Properties predicted by machine learning for materials that may not exist

ErGa3 on GaN(000-1) / ML-r²SCAN with HSE06 band edges (remark: this method failed a lab check; 4f levels left out) / Φ_Bn: 0.87 eV
CoAl (110)–KCl (001) interface / ML-r²SCAN+rVV10 (remark: this method failed a lab check) / work of separation W_sep: 0.30 J m⁻²
Ti5V6Sb2O10 [P4/mmm] / ML-r2SCAN / incompressibility: 137 GPa
MgIn on F-terminated diamond (001) / ML-r2SCAN / specific interface energy γ_i: -3.53 J m⁻²
Ti5HfFe6 [P-1, #2] / ML-r2SCAN / formation energy per atom: -0.17 eV/atom
Ti2Ga2N [P63/mmc] / ML-r2SCAN / formation energy per atom: -1.01 eV/atom
ScSiB3 [P21/c, #14], vacancy-mediated scandium self-diffusion, ion charge: 3, path: the easiest / ML-HSE06 on a learned potential's paths / diffusion barrier: 2.79 eV
2L-MgC6N6H4Te2 / ML-r²SCAN+rVV10 (remark: this method failed a lab check) / ideal work of separation: 0.249 J m⁻²
SrCdB8O14 [C2/m] / ML-r2SCAN / electron effective mass: 0.70 mₑ
sodium bismuthate [R-3, #148], T/K = 300 / ML-r2SCAN / lattice thermal conductivity κ_pure of isotopically pure material: 5.1 W/(m·K)
zirconium dibromide (112) [I4/mcm, #140] / ML-r2SCAN / surface energy σ: 0.17 J m⁻²
NaAuTe [Fddd, #70] / ML-r2SCAN / hole effective mass m_p*: 0.59 mₑ